Task: estimate the ML-DFT (r2SCAN) result for crystalline Nb3Re deposited on a-ZrO2, with 7 interfacial O atoms per nm² (remark: a learned potential made the glass).
Answer: work of adhesion Wad for rigid separation 3.3 J m-2

Task: estimate the ML-r²SCAN+rVV10 with HSE06 band edges result for the S self-interstitial in Pd3Sc2S6 (space group Im-3m) (remark: further charges may be stable).
Answer: E(+1/0) - E_VBM 0.6 eV

Q: What does ML-DFT (r2SCAN) give for CrCo3Ni4(112) surface (space group I4/mmm)?
A: The surface energy is 2.5 J m-2.

Q: What does ML-DFT (r2SCAN) give for K2NbSi6O15 (space group C2)?
A: The predicted band gap is 0.9 eV.